Y3NpGe3 (R3c) by ML-r2SCAN -> ρ0λ along the best axis 100 ×10⁻¹⁶ Ω m²
Co₄Pu₁₁Sn₉ (#65) by ML-r2SCAN -> abs((N_↑ − N_↓)/(N_↑ + N_↓)) at EF 23.0 %